Machine-learning estimates, not calculations

Crystal, Functional, Remark, Work of separation [J/m²]
CuGaO₂(011̄2) [R3̄m] with a Ba₃TiS₅(001) [I4/mcm] overlayer, estimated r2SCAN+rVV10, -, 0.95
CaAgAs(0001) [P6̄2m] with a Nb₃Ge(111) [Pm3̄n] overlayer, estimated r2SCAN+rVV10, this method failed a lab check: work of separation, 1.48
Pm-3m MgAg(110) on Im-3m Mo(110), estimated r2SCAN+rVV10, -, 2.96
Pd₃Sn(111) [Pm3̄m] with a WC(101̄0) [P6̄m2] overlayer, estimated r2SCAN+rVV10, -, 3.05
Sr₂TiO₄(110) [I4/mmm] with a Pd₇Se₄(110) [P2₁2₁2] overlayer, estimated r2SCAN+rVV10, this method failed a lab check: work of separation, 1.05
Mn₂Au(001) [I4/mmm] with a TaB(111) [Cmcm] overlayer, estimated r2SCAN+rVV10, -, 3.93
Pnma Ni2Si(100) on Pm-3m Ca3BiN(110), estimated r2SCAN+rVV10, this method failed a lab check: work of separation, 2.08
ZnS(110) [F4̄3m] with a WB₂(0001) [P6₃/mmc] overlayer, estimated r2SCAN+rVV10, this method failed a lab check: work of separation, 2.71
SrSe(100) [Fm3̄m] with a ScRh₃(100) [Pm3̄m] overlayer, estimated r2SCAN+rVV10, this method failed a lab check: work of separation, 1.51
HfMo₂(110) [Fd3̄m] with a Ni₃Si(100) [Pm3̄m] overlayer, estimated r2SCAN+rVV10, -, 5.2
I-4 Cu2ZnSnS4(100) on Pm-3m TlBr(100), estimated r2SCAN+rVV10, -, 0.26
NiO(100) [Fm3̄m] with a HoTl(100) [Pm3̄m] overlayer, estimated r2SCAN+rVV10, this method failed a lab check: work of separation, 1.94